Machine-learning estimates, not calculations

Q: What does ML-estimated HSE06 give for Ca interstitial migration in bixbyite Sc₂O₃ (doubly positive)?
A: The migration barrier is 1.8 eV.

Task: estimate the ML-estimated r²SCAN result for Hf interstitial migration in 3C-SiC (doubly positive).
Answer: migration barrier 1.95 eV

Q: What does surrogate HSE06 give for Cu on Hf's site next to Ti on Hf's site in monoclinic HfO2 in P21/c (remark: shallow levels aren't counted)?
A: The transition level above valence band (-2/-3) is 3.08 eV.

Task: estimate the estimated r²SCAN result for vanadium interstitial migration in ordered zinc blende SiGe (doubly positive).
Answer: migration barrier 1.48 eV

Task: estimate the ML-HSE06 result for Se substituting for O adjacent to Ta substituting for Sr (Se_O–Ta_Sr) in tetragonal TiSrO₃ in I4/mcm.
Answer: binding energy (positive if they attract) (Se_O(+4) + Ta_Sr(+3) → Se_O–Ta_Sr(+7)) 0.01 eV

Q: What does ML-HSE06 give for Al substituting for Si adjacent to Na substituting for Si (Al_Si–Na_Si) in α-quartz SiO₂ in P3₂21?
A: The binding energy (positive if they attract) (Fermi level at the valence band's top) is 1.68 eV.

Task: estimate the ML-predicted HSE06 result for Lu substituting for B adjacent to Sc substituting for B (Lu_B–Sc_B) in zinc blende BN (remark: shallow levels aren't counted).
Answer: transition level above valence band (+2/+1) 0.22 eV

Q: What does ML-estimated HSE06 give for Bi at a substitutional site adjacent to Co in an interstitial position (Bi_Ge–Coᵢ) in diamond-cubic Ge?
A: The binding energy (positive if they attract) (Bi_Ge(+1) + Co_i(+1) → Bi_Ge–Co_i(+2)) is -0.34 eV.